* CrY11F36 (P1), substitutional I impurity at the F site, at the defect's most favorable μ limit: ML-r2SCAN with HSE06 band edges (remark: further charges may be stable) defect formation energy E^f for a mid-gap Fermi level 2.77 eV
* Ir12CrZn2Mn (Pmn21): ML-r2SCAN meta-GGA (remark: without LO-TO splitting) highest Γ-point phonon frequency 254 cm^-1
* FeSi4As4 (P1), substitutional W impurity at the As site: ML-HSE06 hybrid DFT (remark: further charges may be stable) donor level (+/0) above Ev 0.72 eV
* Ni2Mg3O5 (Immm): ML-r2SCAN+U incompressibility 183 GPa
* IrRuHo2 (Fm-3m): ML-r2SCAN meta-GGA rigidity modulus 61 GPa
* ZnSe(110)/Te(10-10) heterostructure: ML-r2SCAN+rVV10 with HSE06 band edges barrier height for holes going from ZnSe to Te -1.15 eV
* PtCoO2(0001) contact on Si2N2O(100): ML-r2SCAN+rVV10 with HSE06 band edges (remark: this method failed a lab check) n-type SBH 4.45 eV
* LaHfO (Pmma): ML-r2SCAN meta-GGA electron-phonon resistivity at 300 K 58 uOhm cm
* K2Gd2TlAg2F13 (I422): ML-r2SCAN meta-GGA mh* 17.3 m_0
* ZnRh (P63/mmc), (10-11)-oriented surface: ML-r2SCAN meta-GGA E_vac − EF 4.59 eV
* Bi12OsO20 (I23): ML-r2SCAN, without spin-orbit coupling, over all directions effective mass of electrons 1.08 m_0
* Se (R-3), (02-21)-oriented surface, from the bulk band edges: ML-r2SCAN+rVV10 E_vac − E_VBM 5.34 eV